ML-r2SCAN+rVV10 with HSE06 band edges gives Ru(0001) deposited on KTaO3(110) an n-type Schottky barrier height of -0.07 eV.